These calculated values have been blurred a little, so none is exact

Crystal & System & Functional & Remark & Result \\
\hline
elemental silicon & O-O pair (O(i)–O(i)) & approximate HSE06 hybrid DFT & - & association energy (neutral pair from neutral constituents, > 0 is attractive) 0.09 eV \\
monoclinic hafnium(IV) oxide & Al-Ba pair (Al(Hf)–Ba(Hf)) & approximate HSE06 hybrid DFT & the host may rearrange around Al_Hf–Ba_Hf(0); the host may rearrange around Ba_Hf(0) & association energy (Al(Hf)× + Ba(Hf)× ⇌ (Al(Hf)-Ba(Hf))×, > 0 is attractive) 2.1 eV \\
hafnon (hafnium(IV) silicate) & B-Ti pair (B(Si)–Ti(Hf)) & approximate HSE06 hybrid DFT & the host may rearrange around B_Si–Ti_Hf(+1) & association energy (B(Si)• + Ti(Hf)× ⇌ (B(Si)-Ti(Hf))•, > 0 is attractive) 0.41 eV \\
monoclinic zirconium(IV) oxide & C-Ca pair (C(O)–Ca(Zr)) & approximate HSE06 hybrid DFT & - & association energy (C(O)′′ + Ca(Zr)′′ ⇌ (C(O)-Ca(Zr))′′′′, > 0 is attractive) -1.52 eV \\